Q: What does ML-HSE give for Ni2OS (P3m1, No. 156)?
A: The estimated bandgap energy is 1.15 eV.

Q: What does ML-r2SCAN+rVV10 give for amorphous Y71B25Zn4 oxynitride with 46% N (remark: a learned potential made the glass)?
A: The energy of formation is -2.58 eV per atom.

Task: estimate the ML-r2SCAN+rVV10 with HSE06 band edges result for InN(11-20) [P63mc] contacted by TaB2(10-11) [P6/mmm] (remark: this method failed a lab check).
Answer: n-type barrier height -0.85 eV

Task: estimate the ML-HSE06 + spin-orbit coupling result for the In0.1875Al0.4375Ga0.375As0.375Sb0.625/Al0.3125Ga0.6875As0.0625Sb0.9375 interface, pseudomorphic on InAs(001) (remark: this method failed a lab check).
Answer: CBM of Al0.3125Ga0.6875As0.0625Sb0.9375 relative to In0.1875Al0.4375Ga0.375As0.375Sb0.625 0.20 eV

Task: estimate the ML-r2SCAN+rVV10 result for V2Te3 in bilayer form (remark: this method failed a lab check).
Answer: separation energy per unit area 0.343 J/m^2

Task: estimate the ML-HSE result for a cadmium antisite on the copper site in Cu2CdSiTe4 (I-42m, No. 121) (remark: further charges may be stable).
Answer: donor level (+/0) above Ev 1.30 eV

Task: estimate the ML-r2SCAN+rVV10 result for a TiAsTe(010) slab (Immm, No. 71).
Answer: E_vac − EF 5.03 eV

Task: estimate the ML-HSE06 + spin-orbit coupling result for InAs0.0625P0.9375/In0.5625Al0.0625Ga0.375As on InP(001) (remark: this method failed a lab check).
Answer: CBM of In0.5625Al0.0625Ga0.375As relative to InAs0.0625P0.9375 -0.25 eV

Task: estimate the ML-HSE result for a Sr2InGaO5(110) slab (Imma, No. 74) (from the bulk band edges).
Answer: E_vac − E_VBM 4.89 eV

Q: What does ML-r²SCAN give for La(CO3)F (P1)?
A: The me* is 23.8 m0.

Task: estimate the ML-r2SCAN+rVV10 result for Ba9Ca17PdO27 (P3m1, No. 156) (temperature: 300).
Answer: Tr(κL)/3 of the isotopically pure material at 300 K (BTE, r2SCAN functional) 2.68 W/mK

Q: What does ML-r²SCAN give for Sb3BiO6 (R-3, No. 148)?
A: The estimated bandgap energy is 2.74 eV.

Q: What does an ML model of a dielectric-dependent hybrid + spin-orbit coupling give for the β-Al1.25In0.5Ga0.25O3/β-Al1.5In0.25Ga0.25O3 interface, pseudomorphic on β-Al0.25Ga1.75O3(010) (remark: this method failed a lab check)?
A: The VBM of β-Al1.25In0.5Ga0.25O3 relative to β-Al1.5In0.25Ga0.25O3 is 0.06 eV.

Task: estimate the ML-r²SCAN result for the MoCr/amorphous SiO2 interface (remark: a learned potential made the glass).
Answer: unrelaxed interfacial separation energy per unit area 1.80 J/m^2

Q: What does ML-r2SCAN+rVV10 with HSE06 band edges give for Al(001) on CaTiO3(001) (orthorhombic perovskite structure)?
A: The n-type barrier height is 0.00 eV.

Task: estimate the ML-HSE result for YIn3Cl6F6 (Pbam, No. 55).
Answer: estimated bandgap energy 4.34 eV